Predictions of a model fitted to DFT for possibly hypothetical materials (not simulated directly):

Calculations on Mn2PdAl3 (P4/mmm) with ML-r²SCAN yield a shear modulus μ of 72 GPa.
With ML-r2SCAN with hybrid band edges, we obtain for an amorphous Sr$_{0.5}$Ta$_{0.5}$O$_{1.5}$N$_{0.17}$ gate dielectric on GaN (remark: a learned potential made the glass; this method failed a lab check) a conduction-edge offset (Sr$_{0.5}$Ta$_{0.5}$O$_{1.5}$N$_{0.17}$ relative to GaN) of 1.76 eV.
Calculations on LaCoBN (Pm, #6) with ML-r2SCAN+rVV10 yield a predicted bandgap energy of 0.00 eV.
Calculations on the (010) surface of Al4AsP3 (Pmn21) (from the bulk band edges) with ML-HSE yield an ionization potential of 6.02 eV.
With ML-r2SCAN with HSE06 band edges, we obtain for Nb3Se4 on O-terminated diamond(111) (remark: this method failed a lab check) an n-type Schottky barrier of 3.32 eV.
With ML-r²SCAN, we obtain for DyS (dysprosium sulfide) (P4/nmm, #129) a shear modulus μ of 51 GPa.
Calculations on Fm-3m NaI(110) on Fddd Sc2Te3(001) with ML-r2SCAN+rVV10 with HSE06 band edges yield a barrier height for holes going from NaI to Sc$_{2}$Te$_{3}$ of -2.24 eV.
With ML-r2SCAN+rVV10 with HSE06 band edges, we obtain for the ML GaSe/V(110) interface (remark: this method failed a lab check) an n-type Schottky barrier of 1.46 eV.
With ML-r2SCAN+U, we obtain for CaNi$_{2}$In(PO$_{4}$)$_{3}$ (Imma, #74) a CBM effective mass of 1.22 mₑ.
Calculations on the point defect $\mathrm{Li_{Hg}}$ in velikite (Cu$_{2}$HgSnS$_{4}$) with ML-HSE (remark: further charges may be stable) yield a (-/0) thermodynamic transition level above the valence band edge of 0.03 eV.
Calculations on the (110) facet of Zn$_{3}$Tc$_{2}$Al$_{18}$ intermetallic (Fd$\bar{3}$m, #227) with ML-r²SCAN yield a specific surface energy of 1.27 J/m2.
Calculations on rhombohedral CdCN$_{2}$(01$\bar{1}$2) deposited on hexagonal Li$_{3}$N(10$\bar{1}$0) with ML-r2SCAN+rVV10 (remark: this method failed a lab check) yield an ideal work of separation (W$_{sep}$) of 0.96 J/m2.